Machine-learning estimates, not calculations

* film of Sr (111) on GeO$_{2}$ (101) (rutile structure): ML-predicted r2SCAN+rVV10 (remark: this method failed a lab check: a work of adhesion's change between two substrates) separation work 3.6 J/m²
* YCu$_{5}$ (0001)/PbCl$_{2}$ (001) interface: ML-predicted r2SCAN+rVV10 (remark: this method failed a lab check: work of separation) ideal work of separation (W$_{sep}$) 1.1 J/m²
* Pt (110)/RuB$_{2}$ (100) interface: ML-predicted r2SCAN+rVV10 ideal work of separation (W$_{sep}$) 4.6 J/m²
* AlB2-type YSi$_{2}$ (11$\bar{2}$0)/InSe (0001) (P6$_{3}$/mmc) interface: ML-predicted r2SCAN+rVV10 (remark: this method failed a lab check: work of separation) ideal work of separation (W$_{sep}$) 0.6 J/m²
* Pd (100)/IrGe (011) interface: ML-predicted r2SCAN+rVV10 ideal work of separation (W$_{sep}$) 3.2 J/m²
* AgLaOS (001)/ZnSnAs$_{2}$ (110) interface: ML-predicted r2SCAN+rVV10 ideal work of separation (W$_{sep}$) 1.1 J/m²
* Cr (111)/SrCaGe (001) interface: ML-predicted r2SCAN+rVV10 (remark: this method failed a lab check: work of separation) ideal work of separation (W$_{sep}$) 1.6 J/m²
* AgLaOS (102)/CsPbCl$_{3}$ (100) interface: ML-predicted r2SCAN+rVV10 ideal work of separation (W$_{sep}$) 0.7 J/m²
* TaN (11$\bar{2}$0) (P$\bar{6}$2m)/YPd$_{3}$ (100) interface: ML-predicted r2SCAN+rVV10 ideal work of separation (W$_{sep}$) 3 J/m²
* film of Cu$_{3}$Au (111) on GaN (11$\bar{2}$0) (wurtzite type): ML-predicted r2SCAN+rVV10 (remark: this method failed its lab check) separation work 1.6 J/m²
* film of Be (0001) on LaPO$_{4}$ (001) (monazite type): ML-predicted r2SCAN+rVV10 (remark: this method failed a lab check: a work of adhesion's change between two substrates) separation work 0.7 J/m²
* P63/mmc PdTe(0001) on Pm-3m VTc(100): ML-predicted r2SCAN+rVV10 ideal work of separation (W$_{sep}$) 3.8 J/m²
* P21/m Nb2Se3(10-1) on I41/a SrZnF4(101): ML-predicted r2SCAN+rVV10 (remark: this method failed a lab check: work of separation) ideal work of separation (W$_{sep}$) 0.7 J/m²
* P6/mmm CoSn(10-10) on Pnnm RuP2(010): ML-predicted r2SCAN+rVV10 (remark: this method failed a lab check: work of separation) ideal work of separation (W$_{sep}$) 3.2 J/m²
* Pm-3m RuAl(100) on Pm-3m SrHg(100): ML-predicted r2SCAN+rVV10 ideal work of separation (W$_{sep}$) 2.8 J/m²
* ZrAl$_{3}$ (001)/TbZn (100) interface: ML-predicted r2SCAN+rVV10 ideal work of separation (W$_{sep}$) 2.7 J/m²
* P63mc Ru7B3(10-10) on P63/mmc WSe2(0001): ML-predicted r2SCAN+rVV10 (remark: this method failed a lab check: work of separation) ideal work of separation (W$_{sep}$) 1.2 J/m²
* YPt$_{2}$ (110)/NbSi$_{2}$ (10$\bar{1}$0) interface: ML-predicted r2SCAN+rVV10 ideal work of separation (W$_{sep}$) 4.1 J/m²
* VRh$_{3}$ (110)/TiN (100) interface: ML-predicted r2SCAN+rVV10 ideal work of separation (W$_{sep}$) 2.9 J/m²
* Cmm2 V2MoO8(010) on I4/mmm Th2N2Te(103): ML-predicted r2SCAN+rVV10 ideal work of separation (W$_{sep}$) 1.7 J/m²
* Pm-3m YMg(100) on Pm-3m Fe4N(111): ML-predicted r2SCAN+rVV10 ideal work of separation (W$_{sep}$) 3.2 J/m²
* ScPt (110)/ZrN (100) interface: ML-predicted r2SCAN+rVV10 ideal work of separation (W$_{sep}$) 2.5 J/m²
* Fm-3m Au(111) on Pna21 LiB3O5(100): ML-predicted r2SCAN+rVV10 (remark: this method failed a lab check: work of separation) ideal work of separation (W$_{sep}$) 0.5 J/m²
* Cmce LaOS(201) on P21/c SrBiO3(10-1): ML-predicted r2SCAN+rVV10 ideal work of separation (W$_{sep}$) 1.1 J/m²